Estimated by a model fitted to DFT

1. Pm-3m TiRe(111) grown on Pm-3m Ni3Ge(111): ML-predicted r2SCAN+rVV10 work of separation 4.22 J/m2
2. Mg(0001) on N-ended Ta2N(11−21) (ε-Fe2N structure): ML-predicted r2SCAN+rVV10 (remark: this method has passed no lab check, and failed one on pairs that react) work of separation 1.98 J/m2
3. C2/c Pd5B2(100) grown on Pnna bismuth tantalate (010): ML-predicted r2SCAN+rVV10 (remark: this method failed a lab check: work of separation) work of separation 1.37 J/m2
4. Fm-3m ZrB12(100) on Fm-3m LaN(100): ML-predicted r2SCAN+rVV10 (remark: this method failed a lab check: work of separation) work of separation 3.49 J/m2
5. P-6m2 zirconium monotelluride (10-11) grown on Pm-3m thorium monotelluride (100): ML-predicted r2SCAN+rVV10 work of separation 2.48 J/m2
6. Fm-3m calcium oxide (100) grown on P2/c gadolinium tantalate (010): ML-predicted r2SCAN+rVV10 work of separation 0.74 J/m2
7. Pnma CaTiO3(010) on I4/mcm AgAuF4(100): ML-predicted r2SCAN+rVV10 work of separation 1.09 J/m2
8. yttrium phosphate (100) (zircon type) with a scandium(0001) overlayer: ML-predicted r2SCAN+rVV10 (remark: this method failed a lab check: a work of adhesion's change between two substrates) work of separation 1.46 J/m2
9. I4/m Nb4N5(001) grown on Fm-3m cobalt(100): ML-predicted r2SCAN+rVV10 work of separation 2.69 J/m2
10. I4/mcm Ta5Ge3(110) grown on Pm-3m TiTc(110): ML-predicted r2SCAN+rVV10 work of separation 4.96 J/m2
11. P21 HZO(102) [ferroelectric hafnia (210)] grown on P63/mmc MgMoN2(0001): ML-predicted r2SCAN+rVV10 work of separation 2 J/m2
12. I-42d cadmium tin phosphide (101) grown on P3121 tellurium(10-10): ML-predicted r2SCAN+rVV10 work of separation 0.57 J/m2